Compound & Space group & System & Theory & Remark & Transition level above valence band (+1/0) [eV] \\
\hline
SrZnOTe & R3m, No. 160 & substitutional F impurity at the O site & ML-hybrid DFT (HSE06) & further charges may be stable & 2.42 \\
Ag3CuS2 & I41/a & Cu on S's site & ML-DD-RSH-CAM & further charges may be stable & 1.28 \\
C14H16N2O6Zn & P-1 & Al on Zn's site & ML-hybrid DFT (HSE06) & further charges may be stable & 3.31 \\
Sc$_{3}$GaO$_{6}$ & R-3, No. 148 & substitutional Nb impurity at the Sc site & ML-DD-RSH-CAM & further charges may be stable & 5.45 \\
C$_{15}$H$_{9}$ClO & P2$_{1}$, No. 4 & substitutional N impurity at the O site & ML-hybrid DFT (HSE06) & further charges may be stable & 0.01 \\
CaCd$_{3}$O$_{4}$ & P-43m, No. 215 & Ca interstitial & ML-r²SCAN with HSE06 band edges & further charges may be stable & 1.87 \\
copper vanadium selenide (Cu$_{3}$VSe$_{4}$) & P-43m, No. 215 & substitutional Mg impurity at the Cu site & ML-r²SCAN with HSE06 band edges & further charges may be stable & 0.70 \\
BiScO$_{4}$ & Cmmm, No. 65 & H interstitial & ML-DD-RSH-CAM & further charges may be stable & 2.61 \\